Estimates from a network trained on simulations for materials that may not exist (not first-principles results).

| Crystal | Space group | Functional | Largest shear thickness coupling k2 [%] |
|---|---|---|---|
| CuMgO₁₂V₄ | C2, No. 5 | ML-r2SCAN+U and HSE06 | 0.8 |